Estimates, from a fitted model

Columns: ML-estimated Poisson's ratio; ML-estimated melting temperature [K]; ML-estimated formation enthalpy [eV/at.]
Mg0.01Cd0.99, 0.31 583 -0.03
NbHf4C4N, 0.19 3601 -1.21
Al0.8Co5.52Mn0.8W0.88, 0.28 1585 -0.13
AlTi2S, 0.23 1902 -0.99
Nb4TaTiN4, 0.26 2604 -1.20
Ca2LiICl4, 0.30 865 -2.39
SrH6Cl2O11, 0.32 487 -0.90
Mg0.99Mn0.01O2H2, 0.17 1013 -1.92
Rb3SmSi2O7, 0.28 1587 -2.98
Co4TbGeB, 0.29 1567 -0.44
Er2GeS4, 0.28 1550 -1.71
Co3In9Y2, 0.28 1140 -0.31
NiSn6WSm6O25, 0.30 1917 -2.71
Pb4Rh, 0.34 718 -0.10
Mg4GeSi, 0.17 1338 -0.30
Sn5Au6, 0.38 706 -0.14
NaC18H18, 0.32 418 0.03
Al2V, 0.21 1702 -0.24
Ce0.6Zr0.4N0.94, 0.25 2702 -1.90
CaN, 0.23 1451 -0.83
Ti2.85Zr0.15Al1.1C1.8, 0.19 2329 -0.82
In3V2Ti2N, 0.25 1569 -0.55
Yb2Mg3Ge7Au9, 0.37 1020 -0.38
RbWSb5H, 0.27 796 -0.09